Provenance: each value below was estimated by a machine-learned model emulating the named method, and none was calculated or measured. Some random noise has been added.

ML-HSE06 puts the neutral-state binding energy for the nearest-neighbour configuration of Te occupying one O site and one Cl atom in place of a host O atom in Sc2O3 (Ia-3) at -0.01 eV.
For the interfacial work of separation of Cu(111) on Al2O3(0001) (corundum structure) with N at a coverage of 0.23 ML between them (remark: not checked against measurements), ML-r2SCAN yields 0.7 J/m2.
Q: What is the ML-r2SCAN segregation energy (negative when the best interface site is more stable than a site inside the semiconductor) for the Ir/Si(001) heterointerface hosting the Sc interstitial (remark: an idealized interface)? A: -3.8 eV.
Going by ML-r2SCAN+rVV10, the impurity-modified work of separation for K(110) on MoC(10-11) (tungsten carbide structure) with 14.1 S atoms per square nanometre where the two meet (remark: this method has passed no lab check, and failed one on pairs that react) should be about 2.2 J/m².
If ML-r2SCAN+rVV10 is used for CuZn(110) on C40-type TaSi2(11-21) with 13.0 atoms of N per square nanometre trapped beneath the film (remark: this method has passed no lab check, and failed one on pairs that react), the resulting work of separation (relaxed separated slabs minus the joined interface, per unit area, with the impurity on its preferred side) is about 1.29 J/m².
For the Nb interstitial at the junction of Ti3Rh5 and Si(110) (remark: an idealized interface), ML-r2SCAN gives the energy of segregation (dopant at the optimal interface site minus dopant in the semiconductor) as -1.7 eV.
For the binding energy (drop in energy from two distant neutral defects to one neutral pair) for a defect pair in zinc-blende InP with Au at an interstitial site next to the Ta-on-In substitution, the ML-HSE06 value is 1.2 eV.
ML-r2SCAN predicts the segregation energy (minimum dopant energy over interface sites minus its energy within the semiconductor) for C substituting for Ge placed at the ZrGe-on-Ge(111) interface (remark: an idealized interface) to be -1.5 eV.
ML-HSE06 pair binding strength (energy by which the neutral pair lies below its separate neutral constituents) for interstitial Pd and Mn on the Ge sublattice side by side in SiGe, ordered as zinc blende (the real alloy is random): 1.6 eV.
